{"formula": "Ru/AlGaN2(10-10) metal-semiconductor junction", "xc": "ML-DFT (r2SCAN)", "interface energy [J/m^2]": 3.0}
{"formula": "PtSn4/H-terminated diamond(110) metal-semiconductor junction", "xc": "ML-DFT (r2SCAN)", "interface energy [J/m^2]": -0.3}
{"formula": "NbAu2 on SiGe(110)", "xc": "ML-DFT (r2SCAN)", "interface energy [J/m^2]": 1.0}
{"formula": "ZrGa on GaP(001)", "xc": "ML-DFT (r2SCAN)", "interface energy [J/m^2]": 0.0}
{"formula": "TiC/Ge(111) metal-semiconductor junction", "xc": "ML-DFT (r2SCAN)", "interface energy [J/m^2]": 0.7}
{"formula": "WNi4 on AlGaN2(000-1)", "xc": "ML-DFT (r2SCAN)", "interface energy [J/m^2]": 2.4}
{"formula": "Ti2Pd3 on GaN(000-1)", "xc": "ML-DFT (r2SCAN)", "interface energy [J/m^2]": 0.7}
{"formula": "MgAu/ZnO(0001) metal-semiconductor junction", "xc": "ML-DFT (r2SCAN)", "interface energy [J/m^2]": -2.0}
{"formula": "Yb3Ge5/AlN(0001) metal-semiconductor junction", "xc": "ML-DFT (r2SCAN)", "interface energy [J/m^2]": 1.9}
{"formula": "Ti2Cu3/CdTe(001) metal-semiconductor junction", "xc": "ML-DFT (r2SCAN)", "interface energy [J/m^2]": 0.2}
{"formula": "Mo2N/CdSe(000-1) metal-semiconductor junction", "xc": "ML-DFT (r2SCAN)", "interface energy [J/m^2]": 0.9}
{"formula": "ScPt/ZnSe(001) metal-semiconductor junction", "xc": "ML-DFT (r2SCAN)", "interface energy [J/m^2]": -0.1}
{"formula": "VRh3/4H-SiC(000-1) metal-semiconductor junction", "xc": "ML-DFT (r2SCAN)", "interface energy [J/m^2]": 0.6}
{"formula": "ScGe/InAlAs2(110) metal-semiconductor junction", "xc": "ML-DFT (r2SCAN)", "interface energy [J/m^2]": 0.1}
{"formula": "VIr/AlGaN2(0001) metal-semiconductor junction", "xc": "ML-DFT (r2SCAN)", "interface energy [J/m^2]": 1.1}
{"formula": "CrSi/Si(111) metal-semiconductor junction, with interfacial Mo", "xc": "ML-DFT (r2SCAN)", "interface energy [J/m^2]": 1.0}
{"formula": "NbAl3/c-BN(001) metal-semiconductor junction", "xc": "ML-DFT (r2SCAN)", "interface energy [J/m^2]": 3.2}
{"formula": "Ni2Ga3/ZnO(10-10) metal-semiconductor junction", "xc": "ML-DFT (r2SCAN)", "interface energy [J/m^2]": 1.3}
{"formula": "PdH/N-terminated diamond(111) metal-semiconductor junction", "xc": "ML-DFT (r2SCAN)", "interface energy [J/m^2]": 3.9}
{"formula": "Co2Si/Si(100) metal-semiconductor junction, with interfacial Sb", "xc": "ML-DFT (r2SCAN)", "interface energy [J/m^2]": 0.8}
{"formula": "YCu2/3C-SiC(100) metal-semiconductor junction", "xc": "ML-DFT (r2SCAN)", "interface energy [J/m^2]": 1.4}
{"formula": "Rh/3C-SiC(100) metal-semiconductor junction", "xc": "ML-DFT (r2SCAN)", "interface energy [J/m^2]": 0.5}
{"formula": "Zr5Te4/GaN(0001) metal-semiconductor junction", "xc": "ML-DFT (r2SCAN)", "interface energy [J/m^2]": 0.6}
{"formula": "MgAu on Si(111)", "xc": "ML-DFT (r2SCAN)", "interface energy [J/m^2]": 0.8}